Estimated by a model fitted to DFT

According to surrogate r2SCAN+rVV10, LaZn(110) deposited on ScPt₃(100) has a work of separation of 3.9 J/m². According to surrogate r2SCAN+rVV10, P63/m Ti3Se4(11-20) on P63/mmc NiSb(0001) has a work of separation of 1.6 J/m².